Machine-learning estimates, not calculations

1. tetragonal Mo₅Ge₃(110) grown on cubic CuI(110): estimated r2SCAN+rVV10 (remark: this method failed a lab check: work of separation) W_sep 1.4 J m-2
2. Fm-3m Na2O(111) on P-3m1 BaMg2P2(0001): estimated r2SCAN+rVV10 W_sep 0.73 J m-2
3. cubic Ca(110) grown on monoclinic Ga₂O₃(100): estimated r2SCAN+rVV10 (remark: this method failed a lab check: work of separation) W_sep 1.33 J m-2
4. P4/mmm NbIr(100) on Cmcm Nb2B3(010): estimated r2SCAN+rVV10 W_sep 4.78 J m-2
5. Cu(001) on LaAlO3(10−14) (rhombohedral perovskite structure): estimated r2SCAN+rVV10 (remark: this method failed a lab check: a work of adhesion's change between two substrates) W_sep 1.22 J m-2
6. P63mc MoN(10-11) on Fdd2 Sr3As4(010): estimated r2SCAN+rVV10 (remark: this method failed a lab check: work of separation) W_sep 1.75 J m-2
7. Fm-3m Ac(111) on P63mc MoN(10-10): estimated r2SCAN+rVV10 W_sep 2.65 J m-2
8. cubic LaRu₂(111) grown on monoclinic Nb₂O₅(100): estimated r2SCAN+rVV10 (remark: this method failed a lab check: work of separation) W_sep 2.16 J m-2
9. orthorhombic HfSi(210) grown on orthorhombic ZnSiN₂(010): estimated r2SCAN+rVV10 (remark: this method failed a lab check: work of separation) W_sep 2.4 J m-2
10. rhombohedral HgIn(10-14) grown on cubic Mg₂Si(110): estimated r2SCAN+rVV10 (remark: this method failed a lab check: work of separation) W_sep 1.23 J m-2
11. hexagonal NbSi₂(10-11) grown on α-GaF₃(01-12): estimated r2SCAN+rVV10 (remark: this method failed a lab check: work of separation) W_sep 0.97 J m-2
12. hexagonal Yb₃Si₅(10-11) grown on rhombohedral SmSI(0001): estimated r2SCAN+rVV10 (remark: this method failed a lab check: work of separation) W_sep 0.67 J m-2
13. cubic LaPd₃(100) grown on cubic CuI(100): estimated r2SCAN+rVV10 (remark: this method failed a lab check: work of separation) W_sep 1.5 J m-2
14. hexagonal K₃Bi(10-10) grown on SiC(110) [F-43m]: estimated r2SCAN+rVV10 W_sep 0.69 J m-2
15. face-centered cubic Pb(111) grown on hexagonal Nb₂GaC(10-10): estimated r2SCAN+rVV10 W_sep 1.26 J m-2
16. Cmcm ScGe(010) on I41/amd Sn(100): estimated r2SCAN+rVV10 W_sep 1.53 J m-2